Surrogate-model predictions

* hexagonal TiB2(10-11) deposited on cubic BaF2(111): estimated r2SCAN+rVV10 (remark: this method failed a lab check: work of separation) work of separation W_sep 0.8 J/m²
* orthorhombic FeAl6(001) deposited on rhombohedral KLaO2(0001): estimated r2SCAN+rVV10 (remark: this method failed a lab check: work of separation) work of separation W_sep 0.4 J/m²
* fluorite-type NiSi2(110) deposited on perovskite KMgH3(100): estimated r2SCAN+rVV10 (remark: this method failed a lab check: work of separation) work of separation W_sep 0.6 J/m²
* rhombohedral Ba3As2O8(0001) deposited on orthorhombic BaBr2(001): estimated r2SCAN+rVV10 work of separation W_sep 0.4 J/m²
* Pm-3m ThRh3(100) on Cmcm ScGe2(010): estimated r2SCAN+rVV10 work of separation W_sep 4.4 J/m²
* P63/mmc AuSn(0001) on Pm-3m TbHg(110): estimated r2SCAN+rVV10 work of separation W_sep 2.4 J/m²
* Fm-3m MgO(100) on I4/mmm CaO2(001): estimated r2SCAN+rVV10 work of separation W_sep 0.5 J/m²
* orthorhombic Pd2B(110) deposited on hexagonal WC(11-20): estimated r2SCAN+rVV10 work of separation W_sep 3.1 J/m²